Surrogate-model predictions

Calculations on cubic CoSi(110) on tetragonal Mo₅Ge₃(110) with ML-r²SCAN+rVV10 yield a work of separation of 3.5 J/m².
Calculations on Mg(0001) in contact with IrO₂(101) with ML-r²SCAN+rVV10 (remark: this method has passed no lab check, and failed one on pairs that react) yield a work of separation of 4 J/m².
Calculations on tetragonal Ir₃Si(101) on β-Co(111) with ML-r²SCAN+rVV10 yield a work of separation of 4.4 J/m².
Calculations on hexagonal Nb₃S₄(101̄0) on cubic Pd₃Sn(110) with ML-r²SCAN+rVV10 yield a work of separation of 1.9 J/m².
With ML-r²SCAN+rVV10, we obtain for K(110) in contact with CaMoO₄(001) (remark: this method failed a lab check: a work of adhesion's change between two substrates) a work of separation of 0.6 J/m².
Calculations on fcc Cu(110) on HfO₂(010) [Pbca] with ML-r²SCAN+rVV10 (remark: this method failed a lab check: work of separation) yield a work of separation of 1.4 J/m².
With ML-r²SCAN+rVV10, we obtain for face-centered cubic Rh(111) on cubic ScAs(100) a work of separation of 2.9 J/m².
Calculations on R-3c Ga2O3(10-11) on P2/c ScNbO4(010) with ML-r²SCAN+rVV10 yield a work of separation of 1.4 J/m².
Calculations on rhombohedral RbLaO₂(101̄4) on cubic antiperovskite Na₃OCl(110) with ML-r²SCAN+rVV10 yield a work of separation of 0.8 J/m².
With ML-r²SCAN+rVV10, we obtain for rhombohedral Y₂C(0001) on monoclinic Ta₆S(101̄) a work of separation of 2.4 J/m².
With ML-r²SCAN+rVV10, we obtain for hexagonal Nb₅N₆(0001) on orthorhombic SnS(100) (remark: this method failed a lab check: work of separation) a work of separation of 1.7 J/m².
Calculations on rhombohedral BaGeF₆(011̄2) on cubic YN(100) with ML-r²SCAN+rVV10 yield a work of separation of 0.7 J/m².
Calculations on Ba(110) in contact with Sr-terminated SrZrO₃(010) with ML-r²SCAN+rVV10 (remark: this method failed a lab check: a work of adhesion's change between two substrates) yield a work of separation of 0.8 J/m².
With ML-r²SCAN+rVV10, we obtain for orthorhombic Ti₃B₄(001) on cubic YMg(110) a work of separation of 2.4 J/m².
Calculations on P-6m2 NbN(10-11) on Pnma ZrGe(110) with ML-r²SCAN+rVV10 yield a work of separation of 2.8 J/m².
Calculations on face-centered cubic Pb(110) on rhombohedral RbTmS₂(101̄4) with ML-r²SCAN+rVV10 (remark: this method failed a lab check: work of separation) yield a work of separation of 0.6 J/m².